Machine-learning estimates, not calculations

HfO2 in Pca21, N on O's site next to interstitial Ni / estimated hybrid DFT (HSE06) / binding energy (positive if they attract) (N_O(-1) + Ni_i(-2) → N_O–Ni_i(-3)): 0.07 eV
Al2O3 in C2/m, I migration by the vacancy mechanism, θ-phase, on O's site, paired with a vacancy of O, charge +1 / ML-DFT (r2SCAN) / migration barrier: 4.29 eV